Learned estimates of DFT results for real and hypothetical materials:

## CaSrMgAsP in Cmc21
ML-r2SCAN+rVV10 results
F_vib including zero-point energy at 1000 K: -375 meV/atom

## SrCrO4 in I41/amd
ML-r2SCAN meta-GGA results
conduction-band polaron mass: 3.84 m₀

## Cs2Sc2UTe6 in C2/m
ML-r2SCAN+rVV10 results
energy offset ΔE to the next same-spin valence band: 0.016 eV

## NbRuCo in P63/mmc
ML-r2SCAN meta-GGA results
d ln μ/d ln V of the magnetic moment μ: 5.17

## Sc6Sb5Te in C2/m
ML-r2SCAN+rVV10 results
elastic stiffness C44: 56.5 GPa

## Ag3S in P4/mmm
ML-r2SCAN meta-GGA results
intensity reflection coefficient at 550 nm: 35.6 %

## Ta6Ni16Ga7 in Fm-3m
ML-r2SCAN meta-GGA results
negative ratio of transverse to axial strain: 0.303

## Li2YAcF8 in I-4m2
ML-r2SCAN meta-GGA results
binding energy per atom relative to free atoms (SOC included): 5.50 eV per atom

## Y2O2(SO4) in C2/c
ML-r2SCAN meta-GGA results
conduction-band polaron mass: 2.61 m₀

## titanium nickel tin (110) grown on antimony trisulfide (100)
ML-r2SCAN+rVV10 results
interfacial dipole: -0.39 eV

## AgScGeO3 in Cmcm
ML-r2SCAN meta-GGA results
elastic stiffness C33: 243 GPa

## GaTa7O19 in P-6c2
ML-r2SCAN meta-GGA results
F_vib including zero-point energy at 298 K: 42 meV/atom

## La4MgAlSbSe7S3 in P63
ML-r2SCAN meta-GGA results
elastic stiffness C12: 32 GPa

## CoIrFe2 in Fm-3m
ML-r2SCAN meta-GGA results
E(lowest non-FM order) − E(FM): 147 meV per magnetic atom

## PaSe2 in P4/nmm
ML-r2SCAN meta-GGA results
bulk modulus of elasticity: 93 GPa

## V6AlB in P-6m2
ML-r2SCAN meta-GGA results
real relative permittivity (n² − k²) at 633 nm: 1.3

## CaTiGe2O7 in C2
ML-HSE06 hybrid DFT results
reflectance in the transparent region below the gap: 0.097

## BaPbS2 in Pmc21
ML-r2SCAN+rVV10 shifted to the HSE06 gap results
birefringence (λ = 589 nm): 0.43

## LaY2GaC in P4/mmm
ML-r2SCAN meta-GGA results
universal anisotropy index (5G_V/GR + KV/KR − 6): 0.085

## LuGaP2 in P-4m2
ML-r2SCAN meta-GGA results
highest polar longitudinal optical phonon frequency: 370 cm^-1

## Y4C7 in P21/c, Si on C's site, in the growth that favours it most
ML-r2SCAN with HSE06 band edges results
remark: further charges may be stable
E_form at the VBM (q = 0): 1.57 eV

## Pb15FeS48 in Cm
ML-r2SCAN+rVV10 results
F_vib including zero-point energy at 50 K: 32.3 meV/atom

## Ag2Ba9Pd in P4/mmm
ML-r2SCAN meta-GGA results
solar energy absorption of an opaque layer: 41.0 %

## SrCoSi2 in P21/m
ML-r2SCAN meta-GGA results
ε2 at 633 nm: 14.6